These calculated values have been blurred a little, so none is exact

Compound  System  Theory  Remark  Neutral complex dissociation energy [eV]
m-HfO2  La on Hf's site next to La on Hf's site  approximate HSE06  the host may rearrange around La_Hf–La_Hf(0)  0.54